Surrogate-model predictions

When Im-3m Mo(111) on Fm-3m Al(110) is calculated with ML-r2SCAN+rVV10, the work of separation is 4.46 J/m².
We ran ML-r2SCAN+rVV10 on an AgCu2PS4(010) [Pmn2_1]/RbLaO2(0001) [R-3m] junction and found that its work of separation is 0.32 J/m².
When a Ni2Si(001) [Pnma]/PdHg(111) [P4/mmm] junction is calculated with ML-r2SCAN+rVV10, the work of separation is 3.23 J/m².
We ran ML-r2SCAN+rVV10 on a Pd(110) [Fm-3m]/Sr2NI(11-20) [R-3m] junction (remark: this method failed a lab check: work of separation) and found that its work of separation is 1.86 J/m².
We ran ML-r2SCAN+rVV10 on Im-3m Ta(110) on I4/mcm Hf2Si(211) and found that its work of separation is 4.58 J/m².
When a TlCl(100) [Pm-3m]/CaMoO4(001) [I4_1/a] junction is calculated with ML-r2SCAN+rVV10, the work of separation is 0.27 J/m².
When a TiGe2(111) [Fddd]/Mg(0001) [P6_3/mmc] junction is calculated with ML-r2SCAN+rVV10, the work of separation is 1.52 J/m².
When Fm-3m InTe(110) on R-3m KPrS2(10-14) is calculated with ML-r2SCAN+rVV10 (remark: this method failed a lab check: work of separation), the work of separation is 0.48 J/m².
When I4/mmm Y2BiO2(001) on Fm-3m YB12(100) is calculated with ML-r2SCAN+rVV10, the work of separation is 3.44 J/m².
We ran ML-r2SCAN+rVV10 on a KZnF3(100) [Pm-3m]/LiCl(100) [Fm-3m] junction and found that its work of separation is 0.52 J/m².
When a Zr2Se(100) [Pnnm]/Au(100) [Fm-3m] junction is calculated with ML-r2SCAN+rVV10, the work of separation is 2.24 J/m².
When a Pd7Se4(100) [P2_12_12]/BaTiF6(10-10) [R-3m] junction is calculated with ML-r2SCAN+rVV10 (remark: this method failed a lab check: work of separation), the work of separation is 0.33 J/m².
We ran ML-r2SCAN+rVV10 on a film of K(110) on HfO2(111) (baddeleyite type) (remark: this method failed a lab check: a work of adhesion's change between two substrates) and found that its work of separation is 0.6 J/m².
We ran ML-r2SCAN+rVV10 on a Sn(100) [I4_1/amd]/IrO2(100) [P4_2/mnm] junction and found that its work of separation is 2.19 J/m².
When a Ti2AlC(0001) [P6_3/mmc]/Ti3O(10-10) [P-31c] junction is calculated with ML-r2SCAN+rVV10, the work of separation is 3.54 J/m².
We ran ML-r2SCAN+rVV10 on a GaTe(20-1) [C2/m]/BiCuS2(001) [Pnma] junction and found that its work of separation is 0.26 J/m².